Machine-learning estimates

Calculations on the amorphous Al2O3/Ga3Y interface with ML-r²SCAN (remark: a learned potential made the glass; this method failed a lab check) yield an effective workfunction Φ_eff of 3.62 eV.